# Output of a DFT surrogate for real and hypothetical materials

compound; space group; system; functional; E_vac − E_F [eV]
TiMoRu2; Fm-3m; (110) surface; ML-DFT-r2SCAN; 4.53
hexagonal HfMnTh4(10-13) surface; P6/mmm, hexagonal; -; ML-DFT-r2SCAN; 3.34